Hg2CdZnSe4 (space group I-42m) by ML-r²SCAN+rVV10 => G 15.8 GPa
Ge(111)/hexagonal CdS(112̄0) heterostructure by ML-r²SCAN+rVV10 with HSE06 band edges => valence-band offset (Ge minus CdS) 1.86 eV